Q: What does ML-r2SCAN+rVV10 with HSE06 band edges give for a Mn₅Ge₃ (0001) (P6₃/mcm)/MgAl₂Se₄ (0001) (R-3m) Schottky contact (remark: this method failed a lab check)?
A: The barrier height ΦBn is 0.15 eV.

Q: What does ML-r2SCAN+rVV10 with HSE06 band edges give for a Co (0001) (P6₃/mmc)/NdOCl (001) (P4/nmm) Schottky contact (remark: this method failed a lab check; 4f levels left out)?
A: The barrier height ΦBn is 2.08 eV.

Task: estimate the ML-r2SCAN+rVV10 with HSE06 band edges result for Fm-3m Co(100) on Fm-3m SrPo(100) (remark: this method failed a lab check).
Answer: barrier height ΦBn 0.45 eV

Task: estimate the ML-r2SCAN+rVV10 with HSE06 band edges result for an AuSn₄ (010) (Ccce)/CaSO₄ (010) (Cmcm) Schottky contact (remark: this method failed a lab check).
Answer: barrier height ΦBn 3.83 eV